Calculated results with some random noise added

approximate HSE06 gives the C(O)-Va(O) complex in hafnia (HfO2) (space group Pca2_1) a binding energy for C(O)^2- + Va(O)^0 ⇌ (C(O)-Va(O))^2- (isolated defects minus complex) of 0.29 eV.